Neural-network predictions for possibly hypothetical materials (not first-principles results)

Formula  Space group  Case  Method  γ_surf [J m⁻²]
CaSr11Fe8O24  Cm  (100) surface  ML-r²SCAN+U  0.88
W3Cr4Nb  P1, no. 1  (1-10)-oriented surface  ML-DFT-r2SCAN  3.14
DyZn2SbS2  Imm2, no. 44  (132)-oriented surface  ML-DFT-r2SCAN  0.50
Ba3AcNpMnO9  Pmm2  (010) surface  ML-r²SCAN+U  0.79
Y2TiMoO8  I-4  (210) surface  ML-r²SCAN+rVV10  1.28
Bi16Sm15SbO48  R3, no. 146  (01-12)-oriented surface  ML-DFT-r2SCAN  0.67
Ga6PtHo  P4/mmm, no. 123  (101)-oriented surface  ML-DFT-r2SCAN  0.96
Sc6IrLu17O36  P1, no. 1  (001)-oriented surface  ML-DFT-r2SCAN  1.43